ML estimates for known or invented materials (not calculations)

compound	symmetry	theory	static εr
Cr2CsO8Pd	P-3	ML-HSE06	8
O5RuSe	C2/c	ML-r²SCAN and HSE06	22
RaBe3O4	P-62c	ML-r2SCAN	10
Al2AsCu3In3P13	P4/nmm	ML-r2SCAN	16
In4K9P8Rb3	Cm	ML-r²SCAN+rVV10 and HSE06	12
In2Mg2Se5	P-3m1	ML-r²SCAN and r²SCAN+rVV10	12
Ba2O10Si2SnZr	P-1	ML-r2SCAN	13
Cs2GaS5Sc2	Pc	ML-r²SCAN and r²SCAN+rVV10	12
ZnAlVF6	P321	ML-r²SCAN+U and HSE06	7
Rb2O (rubidium oxide)	Fm-3m	ML-r²SCAN and r²SCAN+rVV10	9
SeSiTe	I41/acd	ML-r²SCAN and r²SCAN+rVV10	7
Ca2Lu2O17Ti4Zn4	P1	ML-r²SCAN and HSE06	40
ClErO4W	C2/m	ML-r2SCAN	8
Cs2F14OVY3	I4mm	ML-r2SCAN	8
Fe2Ni2S7	Pnnm	ML-r²SCAN+U	17
Cu2CdGeS4 (copper cadmium germanium sulfide)	C2	ML-r2SCAN	11
Ba2MgN3Sm	P-6m2	ML-r2SCAN	33
Sn2O3 (tin sesquioxide)	P21/c	ML-r2SCAN	12
Mg6PbO8	Pnma	ML-HSE06	13
Mg2N3Nb	Cmc21	ML-r2SCAN	10
LuNaO6Ti2	Pmc21	ML-r2SCAN	55
AgLi3Se2	Ibam	ML-r²SCAN and r²SCAN+rVV10	9
BaO	Pnma	ML-r²SCAN and r²SCAN+rVV10	29
TlBiTe2	R-3m	ML-r²SCAN and r²SCAN+rVV10	97